Output of a DFT surrogate for materials that may not exist (not calculations).

[ML-r2SCAN] Si6Ir4Pt6S3 [Pmmn, no. 59]: bulk resistivity at room temperature = 30 uOhm cm
[ML-r2SCAN] Be3CoSe4 [P-43m, no. 215] (remark: without LO-TO splitting): maximum zone-center phonon frequency (no LO-TO splitting) = 525 1/cm
[ML-r2SCAN] SmGa3 [R-3m, no. 166]: compression modulus = 74 GPa
[ML-r2SCAN] NaSr8 [I4/mmm]: predicted bandgap = 0.0 eV
[ML-r2SCAN+rVV10] (010)-oriented Lu2Zr4O11 surface [Cm, no. 8]: surface energy per unit area = 1.7 J m⁻²
[ML-r2SCAN] Tm3RuZn2 [P4/mmm]: rigidity modulus = 47 GPa
[ML-r2SCAN] PtGe on InAlP2(110): interface energy = 0.6 J m⁻²
[ML-r2SCAN] Ir9In5B4 [R-3], (11-20) surface: work function = 4.5 eV
[ML-r2SCAN] InAs(100)–AuAl2 interface: interface energy = 0.8 J m⁻²
[ML-HSE06] YNbW6Te16 [Amm2, no. 38]: predicted bandgap = 0.6 eV
[ML-r2SCAN] C3H9Br2N [P21/c], (11-1) surface: ionization potential = 6.5 eV
[ML-r2SCAN] Sr3B2S6 [C2/m]: mh* = 0.9 m_e